Machine-learning estimates, not calculations

compound & functional & remark & work of separation W$_{sep}$ [J m⁻²] \\
\hline
AlB2-type YSi$_2$ (10$\bar{1}$1)/orthorhombic YGe$_3$ (001) interface & ML-r2SCAN+rVV10 & - & 1.51 \\
cubic Ta$_3$Al$_2$C (100)/cubic Cs$_2$TeCl$_6$ (110) interface & ML-r2SCAN+rVV10 & this method failed a lab check: work of separation & 1.38 \\
Ni (111) on Ca-terminated orthorhombic perovskite-type CaZrO$_3$ (010) & ML-r2SCAN+rVV10 & this method failed a lab check: a work of adhesion's change between two substrates & 1.42 \\
orthorhombic NbB (010)/tetragonal MoSi$_2$ (001) interface & ML-r2SCAN+rVV10 & - & 5.12 \\
F-43m Li2AgSb(100) on Fm-3m NaBr(100) & ML-r2SCAN+rVV10 & - & 0.37 \\
Cmcm Fe3Al2Si4(010) on I4/mcm Mo5Si3(101) & ML-r2SCAN+rVV10 & - & 3.76 \\
hexagonal Hf (10$\bar{1}$0)/tetragonal ZrH$_2$ (101) interface & ML-r2SCAN+rVV10 & - & 2.76 \\
TiAl (101) on FeSi-type RhSi (110) & ML-r2SCAN+rVV10 & this method has passed no lab check, and failed one on pairs that react & 3.26 \\
Fm-3m La(100) on Im-3m K(110) & ML-r2SCAN+rVV10 & - & 0.5 \\
tetragonal Ni$_2$B (101)/rhombohedral Ni$_3$Se$_2$ (11$\bar{2}$0) interface & ML-r2SCAN+rVV10 & - & 3.62 \\
rhombohedral Th$_3$N$_4$ (01$\bar{1}$5)/rhombohedral NaErS$_2$ (0001) interface & ML-r2SCAN+rVV10 & - & 0.61 \\
hexagonal VB$_2$ (10$\bar{1}$1)/hexagonal MoS$_2$ (0001) interface & ML-r2SCAN+rVV10 & this method failed a lab check: work of separation & 0.54 \\
cubic LaMg (111)/tetragonal MoO$_2$ (100) interface & ML-r2SCAN+rVV10 & - & 3.54 \\
cubic NaCl (100)/orthorhombic PbCl$_2$ (100) interface & ML-r2SCAN+rVV10 & - & 0.19 \\
hexagonal NbSe$_2$ (0001)/orthorhombic CoGe$_2$ (110) interface & ML-r2SCAN+rVV10 & - & 1.29 \\
marcasite-type CuSe$_2$ (001)/orthorhombic LaYO$_3$ (110) interface & ML-r2SCAN+rVV10 & this method failed a lab check: work of separation & 0.74 \\